| Formula | Symmetry | Theory | Bulk modulus [GPa] |
|---|---|---|---|
| HfTiGa8 | P4/nmm | ML-r2SCAN meta-GGA | 97 |
| MgY4 | I4/mmm | ML-r2SCAN meta-GGA | 40.2 |
| Ga3RuZr2 | P-62m | ML-r2SCAN meta-GGA | 142 |
| FeLi2Ge | F-43m | ML-r2SCAN meta-GGA | 63 |
| Ir2TaZr | Amm2 | ML-r2SCAN meta-GGA | 236 |
| CuBiMg2O6 | C2/m | ML-r2SCAN meta-GGA | 96 |
| Si2ZnBi | P21/m | ML-r2SCAN meta-GGA | 61 |
| Au2PtRh | R3m | ML-r2SCAN meta-GGA | 201 |
| Mo2Co4GaInN2 | Pmm2 | ML-r2SCAN meta-GGA | 203 |
| Ga2RhCr | P2_1/c | ML-r2SCAN meta-GGA | 133 |
| HBO2 | R-3m | ML-r2SCAN+U | 69 |
| Zn2Mg5Al | Immm | ML-r2SCAN meta-GGA | 50.5 |
| AlZn16Y2 | R3m | ML-r2SCAN meta-GGA | 95 |
| ordered Hf2Cd0.5Zn0.5 | Cmmm | ML-r2SCAN meta-GGA | 110 |
| Ga2KRbCl8 | R-3 | ML-r2SCAN meta-GGA | 10.1 |
| Pt9Pd18LaCa6Sr2 | I4/mmm | ML-r2SCAN meta-GGA | 121 |
| SrHf(BO3)2 | R-3c | ML-r2SCAN+rVV10 | 121 |
| SrMg3Au2 | P6/mmm | ML-r2SCAN meta-GGA | 54 |
| Y2Zn16Si | R3m | ML-DFT (PBEsol) | 98 |
| Ga2ScNdCs2Te4S3 | Pmma | ML-r2SCAN+rVV10 | 30.2 |
| K2TiB3Pd11I2 | P4/mmm | ML-r2SCAN meta-GGA | 54 |
| Bi3Ti13SeS10 | P4_222 | ML-r2SCAN meta-GGA | 96 |
| ZnAl2GeN4 | Pc | ML-r2SCAN meta-GGA | 201 |
| PtCs2C2 | P-3m1 | ML-r2SCAN meta-GGA | 36.0 |